formula, symmetry, system, theory, result
rhombohedral Br3RhSe6, R-3c, -, ML-r²SCAN+rVV10, "isotope-pure κ_ph at T = 300 K, averaged over directions (BTE, r2SCAN) 1.1 W m-1 K-1"
orthorhombic cobalt indium sulfide Co4In2S9, Immm, 300 K, ML-r²SCAN+rVV10, isotopically pure lattice thermal conductivity 9 W m-1 K-1
YInS2, C2/m, at 300 K, ML-r²SCAN+rVV10, isotopically pure lattice thermal conductivity 1.3 W m-1 K-1
LaCo2AlO5, Pbcn, at 300 K, ML-r²SCAN+U, isotopically pure lattice thermal conductivity 2.8 W m-1 K-1
orthorhombic lithium cobalt iridium oxide Li14Co9IrO18, P21212, 300 K, ML-r²SCAN+U, isotopically pure lattice thermal conductivity 5 W m-1 K-1
monoclinic AsNbS5, C2/c, temperature: 300, ML-r²SCAN+rVV10, "isotope-pure κ_ph at T = 300 K, averaged over directions (BTE, r2SCAN) 1.9 W m-1 K-1"
monoclinic Bi5PS6, C2/m, -, ML-r²SCAN+D4, "isotope-pure κ_ph at T = 300 K, averaged over directions (BTE, r2SCAN) 1.2 W m-1 K-1"
monoclinic AlBCu2S2Te2, C2, -, ML-r²SCAN, "isotope-pure κ_ph at T = 300 K, averaged over directions (BTE, r2SCAN) 6 W m-1 K-1"